Calculated results with some random noise added

## 4H-carborundum, complex of substitutional N on the C site and substitutional F on the C site
approximate DFT-HSE06 results
E_bind (positive if bound) for F_C^- + N_C^+ + e⁻ → (F_C-N_C)^-: 1.33 eV

## HfO2 in Pca21, Ru migration by the interstitial mechanism, polar orthorhombic, charge +2
approximate DFT-HSE06 results
migration energy barrier along the [0 0 1] direction: 3.7 eV

## baddeleyite (zirconium(IV) oxide), complex of an O monovacancy and substitutional Ge on the Zr site
approximate DFT-HSE06 results
E_bind (positive if bound) for neutral defects: 2.42 eV

## GaN (gallium mononitride), complex of substitutional Mn on the Ga site and substitutional As on the N site
approximate DFT-HSE06 results
(+/0) CTL above the VBM: 1.45 eV

## β-Ga2O3 in C2/m, Zn on Ga's site next to a vacancy of Ga
approximate DFT-HSE06 results
remark: Zn_Ga–v_Ga can rearrange into a lower defect; v_Ga(+1) can rearrange into a lower defect; the host may rearrange around v_Ga(+1); v_Ga can rearrange into a lower defect
E_bind (positive if bound) for Zn_Ga^- + V_Ga^+ → (Zn_Ga-V_Ga)^0: 0.29 eV

## β-trisilicon tetranitride, migration of the C interstitial, charge state -2
approximate DFT-r2SCAN results
migration energy barrier along the [0 0 1] direction: 1.62 eV

## alpha-Al2O3 in R-3c, C on O's site
approximate DFT-HSE06 results
remark: C_O(+4) may not be converged
(4+/3+) CTL above the VBM: 1.71 eV

## quartz (silicon(IV) oxide) in No. 154, complex of an interstitial F atom and substitutional Al on the Si site
approximate DFT-HSE06 results
remark: Al_Si–F_i can rearrange into a lower defect; F_i can rearrange into a lower defect
E_bind (positive if bound) for Al_Si^- + F_i^0 → (Al_Si-F_i)^-: 0.75 eV

## Si (elemental silicon), complex of a P substitutional and a P substitutional
approximate DFT-HSE06 results
E_bind (positive if bound) for P_Si^+ + P_Si^+ + e⁻ → (P_Si-P_Si)^+: -0.09 eV